Machine-learning estimates, not calculations

surrogate r2SCAN gives In_Ta + V_Ta complex in TaC (Fm-3m) (rock-salt) an energy barrier for diffusion (excluding formation) of 5.28 eV.

ML-estimated HSE06 predicts that the 1NN complex of P occupying one O site with N substituting for O in monoclinic ZrO2 (P21/c) (remark: shallow levels aren't counted) has an energy of the +8/+6 transition above the valence band top of 0.6 eV.